Estimated by a model fitted to DFT

With ML-estimated r²SCAN+rVV10, we obtain for Pb(001) on MgCO3(10−14) (calcite structure) (remark: this method failed a lab check: a work of adhesion's change between two substrates) a work of separation of 0.32 J/m².

Calculations on the K(111) [Im3̄m]/CoGe(100) [C2/m] interface with ML-estimated r²SCAN+rVV10 yield a work of separation of 1.31 J/m².

With ML-estimated r²SCAN+rVV10, we obtain for an Ag(111)/RuB₂(210) stack (remark: this method has passed no lab check, and failed one on pairs that react) a work of separation of 2.45 J/m².

Calculations on Cu(001) on Ti-ended Ti2AlN(0001) (211 MAX structure) with ML-estimated r²SCAN+rVV10 (remark: this method has passed no lab check, and failed one on pairs that react) yield a work of separation of 4.64 J/m².

With ML-estimated r²SCAN+rVV10, we obtain for the Al₂O₃(100) [C2/m]/Ba₂NF(011̄2) [R3̄m] interface a work of separation of 0.36 J/m².

With ML-estimated r²SCAN+rVV10, we obtain for I41/amd WB(001) on P42/mnm V8N(100) a work of separation of 6.1 J/m².

With ML-estimated r²SCAN+rVV10, we obtain for the Nb₄AlC₃(0001) [P6₃/mmc]/RbGeI₃(110) [Pm3̄m] interface (remark: this method failed a lab check: work of separation) a work of separation of 1.91 J/m².

Calculations on a Pd(111)/GaN(112̄0) stack with ML-estimated r²SCAN+rVV10 (remark: this method failed its lab check) yield a work of separation of 2.26 J/m².

With ML-estimated r²SCAN+rVV10, we obtain for the BN(110) [F4̄3m]/LuNiSb(110) [F4̄3m] interface a work of separation of 1.42 J/m².

With ML-estimated r²SCAN+rVV10, we obtain for the Si(111) [Fd3̄m]/Ge(100) [Fd3̄m] interface a work of separation of 2.09 J/m².

Calculations on Fe(110) on TiO2-ended BaTiO3(001) (cubic perovskite structure) with ML-estimated r²SCAN+rVV10 (remark: this method failed a lab check: a work of adhesion's change between two substrates) yield a work of separation of 2.1 J/m².

Calculations on NiAl(110) on ZrN(110) (rock salt structure) with ML-estimated r²SCAN+rVV10 (remark: this method has passed no lab check, and failed one on pairs that react) yield a work of separation of 2.88 J/m².

Calculations on the PtSb(101̄0) [P6₃/mmc]/Pd(100) [Fm3̄m] interface with ML-estimated r²SCAN+rVV10 yield a work of separation of 2.79 J/m².

Calculations on a Ce(111)/BaSO₄(100) stack with ML-estimated r²SCAN+rVV10 (remark: this method failed a lab check: a work of adhesion's change between two substrates) yield a work of separation of 0.99 J/m².

With ML-estimated r²SCAN+rVV10, we obtain for the Ni₃Sn₄(001) [C2/m]/Sr₂TiO₄(001) [I4/mmm] interface (remark: this method failed a lab check: work of separation) a work of separation of 0.83 J/m².

With ML-estimated r²SCAN+rVV10, we obtain for the PdCu₃(100) [Pm3̄m]/ZrIr₃(100) [Pm3̄m] interface a work of separation of 4.19 J/m².